{"compound": "P2O5", "space_group": "Pmmn, #59", "system": "neutral P vacancy", "method": "ML-r2SCAN+U", "net moment change per monovacancy (ΔM_vac) [μ_B]": 0.988}
{"compound": "Hf8NiC4", "space_group": "C2/m", "system": "neutral Ni vacancy", "method": "ML-r²SCAN", "net moment change per monovacancy (ΔM_vac) [μ_B]": -0.002}
{"compound": "ruthenium tantalum nitride RuTa4N3", "space_group": "P-6m2, #187", "system": "neutral N vacancy", "method": "ML-r²SCAN", "net moment change per monovacancy (ΔM_vac) [μ_B]": 0.000}
{"compound": "lead oxide Pb6O7", "space_group": "C2/m, #12", "system": "neutral O vacancy", "method": "ML-r²SCAN", "net moment change per monovacancy (ΔM_vac) [μ_B]": -0.004}